- CuAu₃(100)/Bi₂GeO₅(110) contact: ML-r²SCAN+rVV10 with HSE06 band edges (remark: this method failed a lab check) electron barrier 1.03 eV
- I4/mcm CoSn2(101) on Fm-3m LiH(100): ML-r²SCAN+rVV10 with HSE06 band edges (remark: this method failed a lab check) electron barrier 2.09 eV
- molybdenum disilicide (001)/beryllium selenide (100) contact: ML-r²SCAN+rVV10 with HSE06 band edges (remark: this method failed a lab check) electron barrier 1.84 eV
- cobalt monosilicide (100)/Ca₃SiO(100) contact: ML-r²SCAN+rVV10 with HSE06 band edges (remark: this method failed a lab check) electron barrier 0.86 eV